# Surrogate-model predictions (not first-principles results)

With ML-r2SCAN with HSE06 band edges, we obtain for Al on Zn's site in ZnBeSe2 [I-42d] (remark: further charges may be stable) a (0/+1) charge transition level above the VBM of 3.25 eV.
With ML-HSE06 hybrid DFT, we obtain for the V_{P} defect in strontium calcium phosphide SrCa4P8 [C2/m] (remark: further charges may be stable) a (0/+1) charge transition level above the VBM of 1.83 eV.
Calculations on the H_{i} defect in cesium rubidium gallium fluoride Cs2RbGaF6 [Fm-3m] with ML-r2SCAN with HSE06 band edges (remark: further charges may be stable) yield a (0/+1) charge transition level above the VBM of 5.88 eV.
Calculations on the Te_{Sb} defect in CdSbAt [P2_1/m] with ML-HSE06 hybrid DFT (remark: further charges may be stable) yield a (0/+1) charge transition level above the VBM of 0.90 eV.
Calculations on W on Nb's site in BaNb2O6 [P-31m] with ML-HSE06 hybrid DFT (remark: further charges may be stable) yield a (0/+1) charge transition level above the VBM of 3.87 eV.
With ML-HSE06 hybrid DFT, we obtain for Cs on As's site in Cs21K2Nb4As7O39 [Pnma] (remark: further charges may be stable) a (0/+1) charge transition level above the VBM of 1.45 eV.
With ML-HSE06 hybrid DFT, we obtain for the Mg_{Ga} defect in gallium aluminum antimonide GaAl3Sb4 [P-43m] (remark: further charges may be stable) a (0/+1) charge transition level above the VBM of 0.01 eV.
With ML-r2SCAN with HSE06 band edges, we obtain for the Hf_{i} defect in copper hafnium telluride Cu4HfTe4 [I-42m] (remark: further charges may be stable) a (0/+1) charge transition level above the VBM of 1.30 eV.
With ML-HSE06 hybrid DFT, we obtain for the Bi_{Pb} defect in PbO (lead(II) oxide) [Pbcm] (remark: further charges may be stable) a (0/+1) charge transition level above the VBM of 2.94 eV.
Calculations on the Mg_{Ga} defect in gallium aluminum arsenide Ga7AlAs8 [F-43m] with ML-r2SCAN with HSE06 band edges (remark: further charges may be stable) yield a (0/+1) charge transition level above the VBM of 0.01 eV.
Calculations on the La_{Ag} defect in barium silver antimonide BaAgSb [P6_3/mmc] with ML-r2SCAN+rVV10 with HSE06 band edges (remark: further charges may be stable) yield a (0/+1) charge transition level above the VBM of 0.41 eV.
Calculations on the Cl_{S} defect in Ca5SeS4 [C2/m] with ML-HSE06 hybrid DFT (remark: further charges may be stable) yield a (0/+1) charge transition level above the VBM of 3.22 eV.